Machine-learning estimates, not calculations

Crystal, Method, Remark, Work of separation W_sep [J/m2]
Ru (0001)/Sc₅Ge₃ (0001), estimated r2SCAN+rVV10, -, 3.45
K₂PtS₂ (011)/YN (100), estimated r2SCAN+rVV10, -, 0.58
TiAl (101)/Pd (111), estimated r2SCAN+rVV10, -, 5.36
ThRh₃ (110)/Zr₅Al₃C (101̄0), estimated r2SCAN+rVV10, -, 4.78
V₃B₂ (201)/cubic GeTe (110), estimated r2SCAN+rVV10, this method failed a lab check: work of separation, 2.42
Immm V3B4(001) on I41/amd HfSiO4(110), estimated r2SCAN+rVV10, this method failed a lab check: work of separation, 1.81
Fm-3m ZrB12(110) on Fm-3m CaF2(110), estimated r2SCAN+rVV10, this method failed a lab check: work of separation, 1.22
P63/mmc Re(0001) on Fm-3m Cs2PtCl6(100), estimated r2SCAN+rVV10, this method failed a lab check: work of separation, 0.41